Machine-learning estimates, not calculations

bixbyite indium oxide (Ia-3, #206), C on the O site neighboring a N interstitial defect; ML-estimated hybrid DFT (HSE06) (remark: shallow levels aren't counted); E_CBM - E(3+/5+): 1.12 eV
cadmium telluride, As on the Te site neighboring S on the Te site; estimated hybrid DFT (HSE06); E_b (> 0 is attractive) for (As_Te-S_Te)[+] formed from As_Te[+] + S_Te[0]: 0.22 eV